Learned estimates of DFT results for possibly hypothetical materials (not simulated directly)

Sr7Ca2CoPIr (space group P4/mmm), Co migration by the interstitial mechanism, path: the easiest
functional: ML-r2SCAN on a learned potential's paths
activation barrier for hopping: 0.74 eV

Sr6Sn9Hg4Sb3Au8 (space group R-3m)
functional: ML-GGA-PBEsol
shear modulus of elasticity: 18.6 GPa

RhPb2/ZnSe (001) metal-semiconductor junction
functional: ML-r2SCAN with HSE06 band edges
remark: this method failed a lab check
Schottky barrier to the conduction band: 1.21 eV

LiBa2ReN4 (space group P21/m), point defect Mo(Re), optimal growth conditions for forming the defect
functional: ML-r2SCAN with HSE06 band edges
remark: further charges may be stable
defect formation energy at mid-gap: 0.47 eV

La4Sb3Se4 (space group I4/mmm), (1 0 5) surface
functional: ML-r2SCAN+rVV10
work function Φ: 3.72 eV

Ni3Pt5 (space group Cmmm)
functional: ML-r²SCAN
ΔH_f: -0.10 eV/atom

In0.625Al0.375As0.6875Sb0.3125/InAlSb (In content 43.75%) heterojunction on a (001) AlAs0.625Sb0.375 substrate
functional: ML-HSE06 + spin-orbit coupling
remark: this method failed a lab check
valence-band offset (first layer minus the second layer): -0.50 eV

melt-quenched amorphous SiO2-MgO (molar ratio 74:26)
functional: ML-r²SCAN
remark: a learned potential made the glass
estimated gap with tail states: 4.45 eV

InN/AlGaN (Al content 62.5%) heterojunction on a (0001) GaN substrate
functional: ML-HSE06 + spin-orbit coupling
remark: this method failed a lab check
valence-band offset (first layer minus the second layer): 1.17 eV

BaZnBiAs (space group I4/mmm)
functional: ML-r2SCAN+rVV10
estimated band gap: 0.00 eV

Sc27SnN26 (space group Fm-3m)
functional: ML-r2SCANh
ΔH_f: -2.10 eV/atom

hcp Os (0001)/orthorhombic BaI2 (100) junction
functional: ML-r2SCAN+rVV10
remark: this method failed a lab check
work of separation: 0.76 J/m^2

CuMn2Te2 (space group P4mm)
functional: ML-GGA-PBEsol
ΔH_f: 0.06 eV/atom

cubic MgS (100)/cubic CsF (110) junction
functional: ML-r2SCAN+rVV10
remark: this method failed a lab check
work of separation: 0.48 J/m^2

ordered Ba0.8Ca0.2O (space group I4/m)
functional: ML-r²SCAN
B_0: 78 GPa

Zr5Sn2C3 (space group R-3m), (01-18) surface
functional: ML-r²SCAN
work function Φ: 3.33 eV